Estimates, from a fitted model

For each compound: ML-estimated C_44 [GPa]; ML-estimated volume modulus [GPa]; ML-estimated modulus of elasticity [GPa]; ML-estimated thermal conductivity [W/(m K)]
AgRbSO4: 9.9 38 33 0.85
MoC: 246 350 546 130
N3Bi (space group No. 225): 27.7 52 90 4.99
Mn5As3O12F: 39.3 100 100 2.66
Tm2YGe6O4: 40.5 100 120 7.9
GaMn2RbCl8: 6.8 17 20 0.92
TaSnF: 27.1 100 110 13.5
Nd0.15Lu0.85C0.94: 65 120 180 8.6
Mn0.98Fe0.02: 107 130 180 5.7
V3Ge0.92Al0.08: 70 170 180 12.8
FI (space group No. 225): 7.0 12 20 1.29
Mg0.99Pt0.01O2H2: 22.6 41 90 15.3
F2: 1.66 4.0 9 2.33
AgGe: 29.2 80 76 29.5
Nb0.9Mg0.1O1.06: 105 220 300 15.0